Rough figures, taken from calculations and perturbed at random

ZrHfO4 (space group Pc), nearest-neighbor Ga_Hf–Y_Zr pair, modeled as an ordered alloy | approximate HSE06 (remark: the host may rearrange around Ga_Hf–Y_Zr(+1)) | transition level above valence band (+1/0): 0.47 eV
theta-Al2O3 (space group C2/m), vacancy of Al next to interstitial H | approximate HSE06 | transition level above valence band (-1/-2): 1.97 eV
B1 MgO, nearest-neighbor Sc_Mg–V_O pair | approximate HSE06 | transition level above valence band (+3/+2): 2.05 eV